ML-r²SCAN+rVV10 with HSE06 band edges gives rhombohedral BaSnF₆(112̄0) deposited on hexagonal ZnO(0001)A, lattice match 2 a valence offset (film less substrate) of -3.71 eV.
ML-r²SCAN+rVV10 with HSE06 band edges predicts that P21/c Bi2O3(010) on R-3c Ga2O3(0001) has a valence offset (film less substrate) of 1.17 eV.